A fitted model's guesses for materials that may not exist

Formula  Theory  Remark  Result
amorphous silicon hafnium aluminum oxynitride (Hf/(Si+Hf+Al) = 0.35, Al/(Si+Hf+Al) = 0.29, N/(N+O) = 0.29)  ML-r²SCAN+rVV10  a learned potential made the glass  E-modulus 145 GPa
Co on top of CdSe(10-10)  ML-r2SCAN meta-GGA  -  interfacial energy γ 1.9 J/m²